Approximate values from a learned model for real and hypothetical materials:

* lithium fluoride (100) (Fm3̄m)/YCuS₂(100) (Pnma) heterointerface: ML-r2SCAN+rVV10 with HSE06 band edges valence band step from YCuS₂ to LiF -4.85 eV
* Pnma LaCrO3(001) on P3121 Te(10-10): ML-r2SCAN+rVV10 with HSE06 band edges valence band step from Te to LaCrO₃ -1.67 eV
* platinum diarsenide (110) (Pa3̄)/alumina(011̄2) (R3̄c) heterointerface: ML-r2SCAN+rVV10 with HSE06 band edges valence band step from Al₂O₃ to PtAs₂ 3.40 eV
* SrMg₂N₂(101̄1) (P3̄m1)/silica(101) (P4₁2₁2) heterointerface: ML-r2SCAN+rVV10 with HSE06 band edges valence band step from SiO₂ to SrMg₂N₂ 3.75 eV
* I41/amd TaBO4(100) on P42/mnm SnO2(110), fit 4: ML-r2SCAN+rVV10 with HSE06 band edges valence band step from SnO₂ to TaBO₄ -0.05 eV
* P63/mmc MoS2(0001) on P21/c Ca3WO6(10-1): ML-r2SCAN+rVV10 with HSE06 band edges valence band step from Ca₃WO₆ to MoS₂ 1.76 eV
* C2221 Y3TaO7(110) on P63mc ZnS(0001)A [4H polytype]: ML-r2SCAN+rVV10 with HSE06 band edges valence band step from ZnS to Y₃TaO₇ -1.35 eV
* zirconia(101) (P4₂/nmc)/copper indium diselenide (101) (I4̄2d) heterointerface: ML-r2SCAN+rVV10 with HSE06 band edges valence band step from CuInSe₂ to ZrO₂ -3.22 eV
* potassium hexachloropalladate(IV) (110) (Fm3̄m)/barium hexafluorostannate (011̄2) (R3̄) heterointerface: ML-r2SCAN+rVV10 with HSE06 band edges valence band step from BaSnF₆ to K₂PdCl₆ 2.89 eV
* P2/c InNbO4(010) on R-3m TlBiS2(10-11): ML-r2SCAN+rVV10 with HSE06 band edges valence band step from TlBiS₂ to InNbO₄ -2.79 eV
* zinc oxide (0001)A (P6₃mc)/Ba₂NF(011̄2) (R3̄m) heterointerface, fit 3: ML-r2SCAN+rVV10 with HSE06 band edges valence band step from Ba₂NF to ZnO -1.88 eV
* BaPdS₂(010) (Cmcm)/gadolinium orthogallate (100) (Pnma) heterointerface: ML-r2SCAN+rVV10 with HSE06 band edges (remark: 4f levels left out) valence band step from GdGaO₃ to BaPdS₂ 2.72 eV
* strontium fluoride (110) (Fm3̄m)/InGaP₂(112) (P4̄m2) [zincblende (110)] heterointerface: ML-r2SCAN+rVV10 with HSE06 band edges valence band step from InGaP₂ to SrF₂ -5.32 eV
* titanium dioxide (101) (I4₁/amd)/molybdenum diselenide (0001) (P6₃/mmc) heterointerface: ML-r2SCAN+rVV10 with HSE06 band edges valence band step from MoSe₂ to TiO₂ -2.96 eV
* magnesium iodide (0001) (P3̄m1)/iron monosilicide (100) (P2₁3) heterointerface, fit 3: ML-r2SCAN+rVV10 with HSE06 band edges valence band step from FeSi to MgI₂ -2.27 eV
* strontium orthotitanate (001) (I4/mmm)/selenium(101̄0) (P3₁21) heterointerface: ML-r2SCAN+rVV10 with HSE06 band edges valence band step from Se to Sr₂TiO₄ -1.01 eV
* lanthanum fluoride selenide (101̄0) (P6₃/mmc)/Sr₃Sn₂O₇(100) (Cmcm) heterointerface: ML-r2SCAN+rVV10 with HSE06 band edges valence band step from Sr₃Sn₂O₇ to LaSeF 1.13 eV
* magnesium germanium nitride (010) (Pna2₁)/boron nitride (100) (F4̄3m) heterointerface: ML-r2SCAN+rVV10 with HSE06 band edges valence band step from BN to MgGeN₂ -0.86 eV
* R-3m CuRhO2(01-12) on P-4m2 CdZnTe2(100) [zincblende (110)]: ML-r2SCAN+rVV10 with HSE06 band edges valence band step from CdZnTe₂ to CuRhO₂ -0.46 eV
* barium chloride (001) (Pnma)/bismuth oxyfluoride (001) (P4/nmm) heterointerface: ML-r2SCAN+rVV10 with HSE06 band edges valence band step from BiOF to BaCl₂ 0.45 eV
* sodium pentasulfide (110) (Pnma)/molybdenum ditelluride (0001) (P6₃/mmc) heterointerface, fit 2: ML-r2SCAN+rVV10 with HSE06 band edges valence band step from MoTe₂ to Na₂S₅ -0.25 eV
* Fdd2 Sr3As4(010) on F-43m GaSb(110): ML-r2SCAN+rVV10 with HSE06 band edges valence band step from GaSb to Sr₃As₄ -0.52 eV
* potassium bromide (100) (Fm3̄m)/silicon(110) (Fd3̄m) heterointerface: ML-r2SCAN+rVV10 with HSE06 band edges valence band step from Si to KBr -2.64 eV
* indium phosphide (110) (F4̄3m)/indium oxide (100) (Ia3̄) heterointerface: ML-r2SCAN+rVV10 with HSE06 band edges valence band step from In₂O₃ to InP 2.09 eV